Compound  Symmetry  Theory  Remark  Maximum zone-center phonon frequency (no LO-TO splitting) [cm-1]
Li2MgO2  Cmc2_1  ML-r2SCAN+U  without LO-TO splitting  666
Ba6Zn6Bi2Au4Se3  P6_3/mmc  ML-r2SCAN+rVV10  without LO-TO splitting  201
BaCa2As2  P-3m1  ML-r2SCAN+rVV10  without LO-TO splitting  209
Dy2InGaO6  P1  ML-DFT-r2SCAN  without LO-TO splitting  637